# Properties predicted by machine learning for possibly hypothetical materials

Formula  Space group  System  Theory  Surface formation energy [J/m2]
Si3As4  I-42m  (001) surface  ML-DFT (r2SCAN)  0.64
Y4CuTe8  Pc  (001) surface  ML-r2SCAN+rVV10  0.53